Machine-learning estimates, not calculations

compound & space group & system & functional & result \\
\hline
monoclinic HfO$_2$ & P2$_1$/c & (Sn$_\text{Hf}$–N$_\text{i}$) defect complex & surrogate HSE06 & binding energy E$_b$ ((Sn$_\text{Hf}$-N$_\text{i}$)[+] from Sn$_\text{Hf}$[0] + N$_\text{i}$[+], positive if bound) 0.26 eV \\
3C-CSi & - & (Zn$_\text{C}$–Li$_\text{i}$) defect complex & surrogate HSE06 & binding energy E$_b$ (neutral pair from neutral constituents, positive if bound) 2.37 eV \\